Formula	Symmetry	System	Functional	Remark	Result
Ti2NbFe5B2	P6/mmm	Nb and B on each other's sites, charge: 0	ML-r²SCAN	-	energy to exchange two nearby atoms 3.24 eV
ScCo2Si3 (20-3) surface	#12	-	ML-r²SCAN	-	work function 4.35 eV
Y2SeF4	#166	-	ML-r²SCAN	without LO-TO splitting	top optical phonon 416 cm⁻¹
a-SiO2/a-HfO2 heterostructure with a ternary oxide interlayer of 50 cation% Be and 50 cation% V	-	-	ML-r²SCAN	a learned potential made the glass; this method failed a lab check; the HfO2 is largely crystalline	threshold shift -0.007 V
BaCuScTe3	P21/m	-	ML-HSE	-	estimated band gap 0.84 eV
largely disordered TcZr/amorphous ZrO2 gate stack	-	-	ML-r²SCAN	a learned potential made the glass	unrelaxed work of separation 4.26 J/m²
Ba2Pd3PtTl2Bi2	P-4m2	(111) surface	ML-r²SCAN	-	surface energy 0.65 J/m²
C4H9O3ReS	#19	-	ML-r²SCAN+rVV10	-	mean electron mass 15.6 electron masses